Pa4VSe8 (C2/m) by ML-hybrid DFT (HSE06) -> predicted band gap 0.00 eV